Estimates for ideal, clean interfaces

Mo3Al2C(100) [P4132] on top of LiZnN(100) [F-43m] by ML-estimated r2SCAN+rVV10 (remark: this method failed a lab check: work of separation) → work of separation 2.91 J/m²
Fm-3m Li2S(111) on F-43m AlP(111)B by ML-estimated r2SCAN+rVV10 → work of separation 0.41 J/m²
VTc(111) [Pm-3m] on top of SiO2(100) [P43212] by ML-estimated r2SCAN+rVV10 (remark: this method failed a lab check: work of separation) → work of separation 3.34 J/m²
CaZnF4(001) [I41/a] on top of Ga2O3(01-12) [R-3c] by ML-estimated r2SCAN+rVV10 → work of separation 1.88 J/m²